Properties predicted by machine learning for known or invented materials

crystal	space group	method	result
RbLiV2W2O12	R3, rhombohedral	ML-r2SCAN	electronic contribution to the dielectric constant from r2SCAN 4.75
NaPtBO3	P6_3, hexagonal	ML-HSE06	clamped-ion dielectric permittivity ε(∞) 3.68
SiV3O9	Cc, monoclinic	ML-r2SCAN+U and HSE06	clamped-ion dielectric permittivity ε(∞) 3.87
InFe7O12 (indium iron oxide)	C2/c, monoclinic	ML-HSE06	clamped-ion dielectric permittivity ε(∞) 5.32
CsAgYCl5 (cesium silver yttrium chloride)	C2/c, monoclinic	ML-HSE06	clamped-ion dielectric permittivity ε(∞) 2.78
NaPb3CuO6 (sodium lead copper oxide)	R-3c, rhombohedral	ML-HSE06	clamped-ion dielectric permittivity ε(∞) 5.97
GeSb2S3O3	C2/c, monoclinic	ML-r2SCAN	electronic contribution to the dielectric constant from r2SCAN 6.16
Ni9O14	C2/m	ML-r2SCAN+U and HSE06	clamped-ion dielectric permittivity ε(∞) 6.90